# Approximate values from a learned model for known or invented materials (not first-principles results)

Cu<sub>2</sub>La<sub>2</sub>O<sub>2</sub>TeS in P4mm, silver interstitial (Ag<sub>i</sub>), under the most favorable growth conditions for the defect | ML-r2SCAN with HSE06 band edges (remark: further charges may be stable) | formation energy (E<sub>F</sub> = E<sub>g</sub>/2): 2.2 eV
Pt host with Te solute at T = 550 K | ML-r2SCAN meta-GGA | ΔG<sub>seg</sub> (bulk → GB): -0.8 eV